Calculated results with some random noise added

With approximate r2SCAN, we obtain for vacancy-mediated Sc_Sn (V_Sn partner) in the -5 charge state in rutile SnO2 (remark: r2SCAN's barrier changed by -0.33 eV from the smaller supercell to the larger, so it may not be converged in the cell's size; The guest and the vacancy have formal charges of one sign, so they may repel, and be kept together only by the definition) a migration energy (in all three dimensions) of 2.73 eV.